Estimates for ideal, clean interfaces

compound  method  remark  work per unit area to separate the interface into two free surfaces [J/m2]
R-3m RbSmSe2(10-14) on F-43m LuNiSb(110)  surrogate r²SCAN+rVV10  -  0.94
VB₂(101̄2) [P6/mmm]/GeO₂(100) [P4₂/mnm] stack  surrogate r²SCAN+rVV10  this method failed a lab check: work of separation  1.92
WN(101̄0) [P6̄m2]/PtSn(101̄1) [P6₃/mmc] stack  surrogate r²SCAN+rVV10  -  1.38
Pt₂Ge(101̄0) [P6̄2m]/ZrO₂(111̄) [P2₁/c] stack  surrogate r²SCAN+rVV10  this method failed a lab check: work of separation  1.11
Cmcm Sr3Sn2O7(100) on P-4m2 Ga2AsP(100) [zincblende (110)]  surrogate r²SCAN+rVV10  -  0.6
Pm-3m MgAg(100) on P63/mmc NbSe2(0001)  surrogate r²SCAN+rVV10  -  1.67
ZrTe(101̄1) [P6̄m2]/Cu₃Au(110) [Pm3̄m] stack  surrogate r²SCAN+rVV10  -  2.72
Ti₃AlC(110) [Pm3̄m]/V₃B₂(201) [P4/mbm] stack  surrogate r²SCAN+rVV10  -  4.84
GeO₂(110) [P4₂/mnm]/GaSb(110) [F4̄3m] stack  surrogate r²SCAN+rVV10  -  0.9
FeNi₃(111) [Pm3̄m]/Pa(110) [I4/mmm] stack  surrogate r²SCAN+rVV10  -  4.96
YNiSb(110) [F4̄3m]/TiO₂(110) [P4₂/mnm] stack  surrogate r²SCAN+rVV10  -  1.61
La(111) [Fm3̄m]/PdSi(011) [Pnma] stack  surrogate r²SCAN+rVV10  -  2.9